These calculated values have been blurred a little, so none is exact

formula  space group  system  functional  remark  result
gallium(III) nitride  -  C substitutional on Ga next to a Cd substitutional on Ga (CGa–CdGa)  approximate HSE06  -  complex binding energy (neutral defects, positive if bound) 3.97 eV
polar orthorhombic hafnia  #29  Y substitutional on Hf next to a vacancy on the O sublattice (YHf–VO)  approximate HSE06  the host may rearrange around Y_Hf(+1)  complex binding energy (Fermi level at the host's own trapped hole's level, positive if bound) 0.28 eV
A-lanthana  -  Hf substitutional on La next to a Zr substitutional on La (HfLa–ZrLa)  approximate HSE06  -  complex binding energy (Hf$_{La}^{+}$ + Zr$_{La}^{-}$ -> (Hf$_{La}$–Zr$_{La}$)$^{0}$, positive if bound) 0.7 eV
monoclinic ZrO2  P21/c  Al on Zr's site next to C on O's site  approximate HSE06  -  complex binding energy (Al$_{Zr}^{-}$ + C$_{O}^{2+}$ -> (Al$_{Zr}$–C$_{O}$)$^{+}$, positive if bound) 2.39 eV